Estimated by a model fitted to DFT

| crystal | method | remark | W_sep [J/m2] |
|---|---|---|---|
| film of α-Ta(111) on tetragonal LaCuOS(001) | estimated r²SCAN+rVV10 | this method failed a lab check: work of separation | 3.49 |
| film of β-Co(110) on rhombohedral ZnPdF6(0001) | estimated r²SCAN+rVV10 | this method failed a lab check: work of separation | 3.07 |
| film of orthorhombic BaPd(010) on orthorhombic ZnAs(001) | estimated r²SCAN+rVV10 | this method failed a lab check: work of separation | 1.23 |
| P-3m1 TiS2(0001) on Fm-3m CdF2(111) | estimated r²SCAN+rVV10 | - | 0.3 |
| film of rhombohedral RbSmO2(0001) on tetragonal Bi2O2Te(101) | estimated r²SCAN+rVV10 | - | 0.37 |
| P63/mmc AuSn(10-11) on R-3m RbErS2(0001) | estimated r²SCAN+rVV10 | this method failed a lab check: work of separation | 0.44 |
| film of perovskite Ti3AlN(100) on cubic RbF(100) | estimated r²SCAN+rVV10 | this method failed a lab check: work of separation | 0.67 |
| film of orthorhombic Ca3SiO(001) on tetragonal HgCdTe2(100) [zincblende (110)] | estimated r²SCAN+rVV10 | - | 1.39 |
| film of tetragonal TaTe4(100) on monoclinic Y2SiO5(10-1) | estimated r²SCAN+rVV10 | this method failed a lab check: work of separation | 0.36 |
| film of D019 Ti3Al(20-21) on cubic PbF2(110) | estimated r²SCAN+rVV10 | this method failed a lab check: work of separation | 1.75 |
| Cd(0001) on top of Nb2C(01−11) (anti-CdI2 structure) | estimated r²SCAN+rVV10 | this method has passed no lab check, and failed one on pairs that react | 2.08 |
| film of rhombohedral Bi(0001) on rhombohedral RbNdO2(10-14) | estimated r²SCAN+rVV10 | this method failed a lab check: work of separation | 0.39 |
| film of rhombohedral PtTe(0001) on monoclinic YTaO4(010) | estimated r²SCAN+rVV10 | this method failed a lab check: work of separation | 0.41 |
| Fd-3m YPt2(110) on Pm-3m NbRh3(110) | estimated r²SCAN+rVV10 | - | 4.61 |
| film of cubic Si(111) on hexagonal Nd2O3(01-11) | estimated r²SCAN+rVV10 | - | 2 |
| film of trigonal Ti6O(0001) on cubic AlSb(100) | estimated r²SCAN+rVV10 | this method failed a lab check: work of separation | 2.76 |
| film of cubic Li2AgSb(100) on orthorhombic SrSi6N8(100) | estimated r²SCAN+rVV10 | - | 1.45 |
| I41/amd YSi2(103) on P6/mmm TaB2(0001) | estimated r²SCAN+rVV10 | - | 3.72 |
| Pbam Ru5Si3(010) on Im-3m Na(100) | estimated r²SCAN+rVV10 | - | 1.64 |
| P63mc Ru7B3(10-10) on R-3m RbDyO2(10-14) | estimated r²SCAN+rVV10 | this method failed a lab check: work of separation | 1.67 |
| film of α-W(110) on cubic NaF(100) | estimated r²SCAN+rVV10 | this method failed a lab check: work of separation | 0.33 |
| Im-3m Fe(110) on Pm-3m RuAl(111) | estimated r²SCAN+rVV10 | - | 4.24 |
| film of cubic Mo3Ga(110) on rhombohedral KPrTe2(10-14) | estimated r²SCAN+rVV10 | this method failed a lab check: work of separation | 1.61 |
| Imma BaAg2(011) on Pm-3m HoHg(111) | estimated r²SCAN+rVV10 | - | 1.49 |
| film of body-centered cubic Na(111) on marcasite-type NiSb2(010) | estimated r²SCAN+rVV10 | - | 1.46 |
| film of hexagonal Hf(0001) on cubic CaF2(110) | estimated r²SCAN+rVV10 | this method failed a lab check: work of separation | 0.85 |
| film of orthorhombic CuTe(001) on monoclinic In2Ge2O7(110) | estimated r²SCAN+rVV10 | this method failed a lab check: work of separation | 0.33 |
| film of monoclinic Pd7Se2(100) on cubic CaF2(110) | estimated r²SCAN+rVV10 | this method failed a lab check: work of separation | 0.45 |
| film of hexagonal ZrNi3(10-10) on orthorhombic Ti3B4(001) | estimated r²SCAN+rVV10 | - | 4.15 |
| film of rhombohedral BaGeF6(01-12) on cubic HfO2(110) | estimated r²SCAN+rVV10 | - | 0.99 |
| Pb(111) on top of YVO4(100) (zircon structure) | estimated r²SCAN+rVV10 | this method failed a lab check: a work of adhesion's change between two substrates | 0.44 |
| film of antiperovskite Ti3AlC(100) on cubic ZnGa2O4(100) | estimated r²SCAN+rVV10 | this method failed a lab check: work of separation | 3.64 |